Q: What does ML-r2SCAN+rVV10 give for K5AuI4 (space group P21, #4)?
A: The effective mass of holes is 4.2 m_0.

Q: What does ML-r2SCAN+rVV10 give for a (001)-oriented surface of Cs4HCl2F (space group P2/m, #10)?
A: The surface energy σ is 0.23 J m-2.